Surrogate-model predictions

Cmcm BaPd(010) on I4/mmm MoSi2(001)
functional: ML-r2SCAN+rVV10
work of separation: 1.58 J m-2

Pm-3m LuPd(100) on Fm-3m Mg2Sn(111)
functional: ML-r2SCAN+rVV10
remark: this method failed a lab check: work of separation
work of separation: 1.73 J m-2

bcc Nb(110)/rhombohedral InSe(0001)
functional: ML-r2SCAN+rVV10
remark: this method failed a lab check: work of separation
work of separation: 1.97 J m-2

tetragonal V₃B₂(100)/cubic TaN(100)
functional: ML-r2SCAN+rVV10
work of separation: 4.93 J m-2

Cmcm HfSi2(010) on Fm-3m Ag(111)
functional: ML-r2SCAN+rVV10
work of separation: 2.34 J m-2

tetragonal Mo₃B₂(100)/orthorhombic TiGe₂(111)
functional: ML-r2SCAN+rVV10
work of separation: 3.72 J m-2

orthorhombic W₂C(010)/rhombohedral ScBO₃(101̄1)
functional: ML-r2SCAN+rVV10
remark: this method failed a lab check: work of separation
work of separation: 1.75 J m-2

CaMoO₄(001)/Cu(001) interface
functional: ML-r2SCAN+rVV10
remark: this method failed a lab check: a work of adhesion's change between two substrates
work of separation: 0.7 J m-2